# Values estimated by a neural network (not first-principles results)

With ML-r2SCAN+rVV10, we obtain for a neutral Zr vacancy in HfZr2Se4 [C2/m] (Zr-rich) a formation energy of 1.78 eV.
Calculations on a neutral missing Hg atom in ordered Hg₀.₅Cd₀.₅Se [R3m, rhombohedral] (Hg-rich) with ML-r2SCAN+rVV10 yield a formation energy of 1.92 eV.
With ML-r²SCAN, we obtain for a neutral missing La atom in LaZn₂ [Imma, orthorhombic] (La-rich) a formation energy of 2.59 eV.
With ML-r²SCAN, we obtain for a neutral missing Au atom in AuSb₃ [Pm-3m, cubic] (Au-rich) a formation energy of 0.42 eV.